Estimates, from a fitted model

# ML-estimated lattice parameter a [Å]; ML-estimated atomic volume [Å³]; ML-estimated formation enthalpy [eV/atom]
Na0.766Ag0.2313Tl0.0257Al1.008Te1.969 (space group I-42d), 8.92 30.2 -0.73
Zn0.25Co2.75O4 (space group Fd-3m), 8.57 9.34 -1.4
LaAlWO6 (space group P-31c), 5.108 12.67 -3.1
PrRhSi3 (space group I4mm), 4.207 17.48 -0.8
TbLuSi2 (space group Fm-3m), 5.867 20.7 -0.9
Sm2Al0.5Si2.5N2.88O4.12 (space group P-421m), 8.13 12.92 -2.7
Tl2ZnSiTe4 (space group I-42m), 8.46 30.1 -0.34
V3Re7 (space group I-43m), 8.96 14.41 -0.13
Ag8HfO6 (space group R-3), 8.34 14.93 -0.9
B2Ti0.4Zr0.6 (space group P6/mmm), 3.170 9.50 -1.1
MnTlRu2 (space group Fm-3m), 6.263 15.36 0.11
Ga1.25Al0.75O3 (space group R-3c), 4.807 9.21 -2.7
FeHfAsO6 (space group P42/mnm), 5.162 11.49 -2.3
La0.72Y0.28H3 (space group Fm-3m), 6.061 10.96 -0.61
SmRhPb3O6 (space group R-3c), 9.02 15.42 -1.7
Cu0.93Cd2.15In0.93Se3.6Te0.4 (space group F-43m), 6.43 26.6 -0.58
Mg0.9Sc4Zn0.1Rh (space group F-43m), 12.65 21.6 -0.45
Tm26W8Pb9 (space group P4/mbm), 8.68 25.4 -0.38
AlSc4N3 (space group P63/mmc), 3.236 13.47 -1.8
Mn4CrSiS2 (space group I4/mcm), 6.153 13.45 -0.54
CaIn5Co (space group P4/mmm), 4.837 22.5 -0.27
RbTbTe4 (space group P4/nbm), 6.97 35.3 -1.1
La8C3BrO25 (space group P63), 9.05 14.68 -2.7
Mn3CoSi0.59Ge0.41 (space group P213), 6.92 12.40 -0.25
Li4AlZn3O8 (space group R-3m), 4.129 9.97 -2.2
MnC0.8N0.2 (space group Fm-3m), 4.488 8.98 -0.12
Tm2Si2FeAu4 (space group I4/mmm), 7.29 17.67 -0.60
Cu3NbS3.59Se0.41 (space group P-43m), 5.832 20.3 -0.70
RbTaH6 (space group P-4c2), 7.44 12.61 -0.14
Zr4Ge5W (space group I4/m), 7.97 17.80 -0.74
Ca0.99Pb0.01NiB0.97O0.94 (space group P4/nmm), 3.823 12.22 -1.7
Cr2.94Ni0.06In (space group P-43m), 5.641 14.41 0.05